Estimates from a network trained on simulations:

ML-r²SCAN+U gives Os$_{2}$CuAs$_{2}$O$_{8}$ [P2$_{1}$] an effective mass (holes) of 4 m_0.
ML-r2SCAN meta-GGA gives Co$_{3}$Ag [Im$\bar{3}$] a ħω_p (r²SCAN) of 6.1 eV.
ML-r2SCAN meta-GGA predicts that Zn$_{2}$Au$_{8}$Pd [C2/m] has a free-carrier plasma frequency of 6.8 eV.
ML-r²SCAN+rVV10 gives Bi$_{2}$Pb$_{5}$S$_{8}$ [Cmcm] (T/K = 300) a phonon thermal conductivity of the isotopically pure crystal of 0.9 W m⁻¹ K⁻¹.
ML-r²SCAN+rVV10 predicts that Hf$_{0.46}$Al$_{0.44}$Y$_{0.1}$O$_{1.73}$ glass (remark: a learned potential made the glass) has a formation energy relative to the pure elements of -3.5 eV per atom.
ML-r²SCAN+rVV10 with HSE06 band edges gives Fm-3m DyH2(111) on P21/c SrNb2O6(010) (remark: this method failed a lab check; 4f levels left out) a φ$_{Bn}$ of 0.2 eV.
ML-r²SCAN+rVV10 and HSE06 predicts that Na2DyCl5 [Pnma] has a static dielectric constant of 7.
ML-r2SCAN meta-GGA gives Al$_{4}$MgSiP$_{6}$ [P2$_{1}$/m] (remark: without LO-TO splitting) a top zone-centre optical mode of 501 cm⁻¹.
ML-r²SCAN with HSE06's shift predicts that amorphous Al42Ba41Mo17 oxide (remark: a learned potential made the glass; this method failed a lab check) has an estimated optical band gap E$_{g}$ from the Tauc plot of 4.3 eV.
ML-r²SCAN+rVV10 with HSE06 band edges gives Ca$_{3}$SnO(110) (Pm$\bar{3}$m)/zinc aluminate (110) (Fd$\bar{3}$m) a valence band discontinuity ΔE$_{v}$ (positive if higher in the film) of 4.9 eV.
ML-r2SCAN meta-GGA gives Bi2ZnZrO6 [Cc] (at 300 K) a phonon thermal conductivity of the isotopically pure crystal of 1.4 W m⁻¹ K⁻¹.
ML-r2SCAN meta-GGA predicts that the (110) surface plane of Pt$_{2}$Sr$_{2}$Ge [C2/c] has an E$_{vac}$ − E$_{F}$ of 2.2 eV.
ML-r²SCAN+rVV10 with HSE06 band edges gives F-43m GaSb(110) on P3m1 CuScS2(11-20) a valence band discontinuity ΔE$_{v}$ (positive if higher in the film) of 0.9 eV.
ML-r²SCAN+rVV10 predicts that Ni5F3 [P-3] has a modulus of rigidity of 29 GPa.
ML-r2SCAN meta-GGA predicts that RhRu$_{4}$Ag$_{4}$ScLa$_{12}$ [Cmcm] has a free-carrier plasma frequency of 2.1 eV.
ML-r²SCAN+rVV10 gives titanium diantimonide (110) (I4/mcm)/ZrGeTe$_{4}$(010) (Cmc2$_{1}$) (remark: this method failed a lab check) an interfacial work of separation of 0.6 J m-2.
ML-r2SCAN meta-GGA predicts that Al$_{4}$Nb [I4/m] has a bulk modulus K of 119 GPa.
ML-HSE06 hybrid DFT predicts that TiHfSr$_{2}$Cl$_{4}$O$_{8}$ [P2$_{1}$/c] has an estimated bandgap of 3.7 eV.
ML-r2SCAN meta-GGA gives TiCoGeB3 [Pm] a free-carrier plasma frequency of 2.3 eV.
ML-r²SCAN+rVV10 gives monolayer GaS on TiSe2 a work of separation without relaxation of 0.2 J m-2.
ML-r²SCAN+rVV10 gives InCu$_{3}$O$_{3}$ [P2/c] a formation energy from the elements of -1.0 eV per atom.
ML-r²SCAN+rVV10 predicts that 1L-h-BN/titanium nitride (100) has a work of separation without relaxation of 0.4 J m-2.
ML-r²SCAN with HSE06's shift gives Si$_{0.59}$La$_{0.41}$O$_{1.795}$ glass (remark: a learned potential made the glass; this method failed a lab check) an estimated optical band gap E$_{g}$ from the Tauc plot of 6.4 eV.
ML-HSE06 hybrid DFT predicts that C$_{2}$H$_{8}$CdCl$_{3}$N [P2$_{1}$/c] has an estimated bandgap of 5.4 eV.